Estimated by a model fitted to DFT

Calculations on N interstitial migration in 3C-silicon carbide (3+ charge state) with estimated r2SCAN meta-GGA yield a migration barrier of 2.5 eV. Calculations on the vanadium interstitial complexed with substitutional Be on the Hf site in monoclinic hafnium oxide in No. 14 with estimated HSE06 hybrid DFT (remark: shallow levels aren't counted) yield a transition level above valence band (+1/0) of 3.33 eV. With ML-HSE06 hybrid DFT, we obtain for the Cr interstitial complexed with substitutional Ge on the Ga site in β-gallium oxide a binding energy (positive if they attract) (Ge_Ga(+1) + Cr_i(+1) → Ge_Ga–Cr_i(+2)) of -0.43 eV. Calculations on the Si–vacancy pair moving on the O sublattice in θ-alumina (neutral charge state) with ML-HSE06 hybrid DFT yield a migration barrier of 3.31 eV. Calculations on substitutional Ti on the Zr site complexed with substitutional P on the Zr site in monoclinic zirconia in No. 14 with estimated HSE06 hybrid DFT yield a binding energy (positive if they attract) (Fermi level at mid-gap) of 0.4 eV. Calculations on C on P's site next to Na on In's site in zinc-blende InP in F-43m with surrogate HSE06 hybrid DFT yield a binding energy (positive if they attract) (C_P(-1) + Na_In(-2) → C_P–Na_In(-3)) of -0.69 eV. Calculations on the C interstitial complexed with substitutional As on the Al site in wurtzite aluminum nitride with estimated HSE06 hybrid DFT yield a binding energy (positive if they attract) (As_Al(0) + C_i(-2) → As_Al–C_i(-2)) of 1.71 eV. Calculations on substitutional Sr on the Mo site complexed with substitutional Ga on the Mo site in 2H-molybdenum disulfide in No. 194 with estimated HSE06 hybrid DFT yield a binding energy (positive if they attract) (Ga_Mo(0) + Sr_Mo(0) → Ga_Mo–Sr_Mo(0)) of 1.29 eV. With ML-estimated HSE06 hybrid DFT, we obtain for P interstitial migration in rutile germanium dioxide (1- charge state) a migration barrier of 1.63 eV. With ML-estimated HSE06 hybrid DFT, we obtain for the C–vacancy pair moving on the P sublattice in zinc-blende gallium phosphide (neutral charge state) a migration barrier of 2.8 eV. Calculations on As on Si's site next to Be on Si's site in diamond cubic Si in Fd-3m with ML-estimated HSE06 hybrid DFT yield a binding energy (positive if they attract) (Fermi level at the valence band's top) of 1.12 eV. With ML-predicted HSE06 hybrid DFT, we obtain for substitutional Te on the O site complexed with substitutional Mn on the Zr site in ordered Hf0.5Zr0.5O2 in No. 7 (ordered alloy phase) (remark: shallow levels aren't counted) a transition level below conduction band (+7/+5) of 4.94 eV. Calculations on substitutional K on the W site complexed with substitutional In on the W site in 2H-tungsten disulfide with ML-estimated HSE06 hybrid DFT yield a binding energy (positive if they attract) (In_W(-1) + K_W(+1) → In_W–K_W(0)) of 1.22 eV. With ML-HSE06 hybrid DFT, we obtain for substitutional Re on the La site complexed with substitutional C on the La site in A-lanthanum oxide a binding energy (positive if they attract) (C_La(-4) + Re_La(0) → C_La–Re_La(-4)) of 1.67 eV. Calculations on the H interstitial complexed with substitutional Ge on the Be site in wurtzite beryllium oxide in No. 186 with estimated HSE06 hybrid DFT yield a binding energy (positive if they attract) (between neutral defects) of 2.05 eV. With ML-estimated r2SCAN meta-GGA, we obtain for P migration by the vacancy mechanism in AlAs in F-43m (zinc-blende, on As's site, paired with a vacancy of As, charge +1) a migration barrier of 2.91 eV.